These calculated values have been blurred a little, so none is exact.

Based on approximate DFT-r2SCAN, the upper bound on the migration barrier (in all three dimensions) for diffusion of interstitial N in θ-alumina (C2/m, q=-1) is estimated at about 2.87 eV.
We report the approximate dielectric-dependent hybrid+SOC hole barrier from the first layer into the second for β-Al0.5In0.5GaO3/β-(Al0.125Ga0.875)2O3, coherently strained to (010)-oriented β-Al0.25Ga1.75O3 (remark: this method failed a lab check: barrier for holes) as 0.28 eV.
With approximate r2SCAN+rVV10 with HSE06 band edges, the conduction offset (film less substrate) for BaTiO3(11-20) [R3m] grown on InSb(110) [F-43m] is about 0.84 eV.
As for diffusion of interstitial Ge in Si (silicon) (q=+2) (remark: In r2SCAN, at the highest saddle, a mostly empty level lies below the host's valence edge, so the defect may not quite hold this charge there), the migration barrier (in all three dimensions) with approximate DFT-r2SCAN comes out at 1.23 eV.
The approximate DFT-r2SCAN result for the binding energy (positive if they attract) (F_O(+1) + Ti_Al(0) → F_O–Ti_Al(+1)) of F on O's site next to Ti on Al's site in α-Al2O3 (R-3c) is about 0.30 eV.
The approximate DFT-r2SCAN functional places the solute-vacancy binding energy (positive if they attract) for Ta migration by the vacancy mechanism in Ir (Fm-3m, fcc, on Ir's site, paired with a vacancy of Ir) at -0.1 eV.
The energy relative to the main interface site (in place of N, in the interior of AlN) obtained with approximate DFT-r2SCAN for C incorporated on the N sublattice at the AlN-on-GaN(0001) interface (2.85×10¹⁴ cm⁻²) is 1.18 eV.
